Neural-network predictions for possibly hypothetical materials (not first-principles results)

A (010)-oriented surface of orthorhombic TiO₂ (titanium(IV) oxide) [Ima2] (from the bulk band edges) was studied in ML-r2SCAN, where its E_vac − E_VBM equals 8.13 eV.

monoclinic Zn₂ZrO₄ [C2/m] was studied in ML-HSE06, where its optical permittivity ε_opt equals 3.71.